{"formula": "MgCl2", "sg": "R-3m", "case": "at 300 K", "xc": "ML-r²SCAN+rVV10", "isotopically pure lattice thermal conductivity [W m-1 K-1]": 7.9}
{"formula": "ScSn2 on top of β-Ga2O3 (-201)", "xc": "ML-r²SCAN", "areal energy density of the interface [J/m²]": -3.01}
{"formula": "C12H17NO4", "sg": "C2/c, No. 15", "xc": "ML-r²SCAN+rVV10", "electron effective mass m* [m0]": 7.3}
{"formula": "HfMoN2", "sg": "Pnma", "case": "(103) surface", "xc": "ML-r²SCAN", "E_vac − EF [eV]": 3.75}
{"formula": "Fm-3m Rb2Se(110) on Fm-3m CaS(100)", "xc": "ML-r²SCAN+rVV10 with HSE06 band edges", "valence band offset ΔEv (positive if lower in CaS) [eV]": 0.47}
{"formula": "AlRhO3 (aluminum rhodium oxide)", "sg": "P63/mmc, No. 194", "xc": "ML-r²SCAN", "hole effective mass [m0]": 3.09}
{"formula": "Fm-3m MgO(100) on Aea2 Si2CN4(100)", "xc": "ML-r²SCAN+rVV10", "remark": "this method failed a lab check", "work of separation per unit area [J/m²]": 1.26}
{"formula": "CaSnTe2", "sg": "P4/mmm", "xc": "ML-HSE06, on the structure from r²SCAN+rVV10", "ε∞ (HSE06)": 20.6}